Calculated results with some random noise added

h-boron nitride (space group P6_3/mmc, No. 194), Al–Al complex (AlB–AlB)
functional: approximate HSE06
pairing energy ((Al(B)-Al(B))[+] from Al(B)[0] + Al(B)[0] + h⁺, positive if bound): 1.02 eV